Task: estimate the ML-r²SCAN+rVV10 result for amorphous Te₀.₈₃Si₀.₁₇O₂ (remark: a learned potential made the glass).
Answer: elastic modulus 48 GPa

Task: estimate the ML-r²SCAN with HSE06's shift result for amorphous HfO₂-ZrO₂-SiO₂-SrO (20 mol% ZrO₂, 15 mol% SiO₂ and 8 mol% SrO, balance HfO₂) (remark: a learned potential made the glass; this method failed a lab check).
Answer: estimated Tauc gap 5.5 eV

Task: estimate the ML-hybrid DFT (HSE06) result for CaCrO₃ (Pnma, #62).
Answer: electronic dielectric constant 6.6

Task: estimate the ML-DFT (r2SCAN) result for the (010) surface plane of Hf₃Zr₃O₁₀S₂ (Pc, #7).
Answer: surface formation energy 1.3 J m-2

Task: estimate the ML-DFT (r2SCAN) result for a Hf₃Rh₅/c-BN(001) stack.
Answer: interfacial energy γ 3.7 J m-2

Q: What does ML-DFT (r2SCAN) give for ZrO₂ covered by TaPt, with 4.5 O/nm² at the interface (remark: a learned potential made the glass)?
A: The unrelaxed interfacial separation energy per unit area is 3.8 J m-2.

Task: estimate the ML-r²SCAN with HSE06's shift result for amorphous Hf77Ca14Zr5Si4 oxynitride with 71% N (remark: a learned potential made the glass; this method failed a lab check).
Answer: estimated Tauc gap 3.0 eV

Q: What does ML-r²SCAN+rVV10 give for Mg(0001) bonded to AlF₃(011̄2) (remark: this method failed a lab check)?
A: The separation work is 0.6 J m-2.